Crystal & Symmetry & Functional & gap to the next-higher conduction band in the same spin channel [eV] \\
\hline
zirconium chromium tin oxide Zr$_2$Cr$_3$Sn$_5$O$_{20}$ & P2$_1$, no. 4 & ML-r²SCAN+U & 0.0 \\
cubic RbMnCl$_3$ & - & ML-r²SCAN+U+rVV10 & 0.1 \\
thallium chromium sulfide TlCr$_3$S$_5$ & C2/m, no. 12 & ML-r2SCAN & 0.1 \\
silver cobalt fluoride AgCoF$_4$ & Cmmm, no. 65 & ML-r²SCAN+U & 0.1 \\
sodium cerium sulfide Na$_7$CeS$_6$ & R3, no. 146 & ML-r2SCAN & 0.0 \\
MgNiMnF6 & P-31c & ML-r²SCAN+U & 0.0 \\
Co6OF11 & Amm2 & ML-r²SCAN+U & 0.2 \\
potassium thallium plutonium oxide K$_2$TlPuO$_6$ & Fm$\bar{3}$m, no. 225 & ML-r2SCAN & 0.1 \\
rubidium calcium neptunium oxide Rb$_3$Ca$_2$NpO$_6$ & Cc, no. 9 & ML-r2SCAN & 0.0 \\
potassium strontium neptunium oxide K$_3$Sr$_2$NpO$_6$ & C2/m, no. 12 & ML-r2SCAN & 0.0 \\
monoclinic Na$_2$CoSiO$_4$ & - & ML-r²SCAN+U & 0.9 \\
Ra2GdMnH12Ir & P-1 & ML-r2SCAN & 0.3 \\
K$_7$Ce$_3$P$_8$OsO$_{32}$ & P$\bar{3}$, no. 147 & ML-r2SCAN & 0.0 \\
radium platinum plutonium oxide Ra$_2$PtPuO$_6$ & Fm$\bar{3}$m, no. 225 & ML-r2SCAN & 0.0 \\
molybdenum sulfide Mo$_2$S$_7$ & P3m1, no. 156 & ML-r²SCAN+rVV10 & 0.0 \\
NiFe2Br6Cl2 & P-3 & ML-r²SCAN+U+rVV10 & 0.0 \\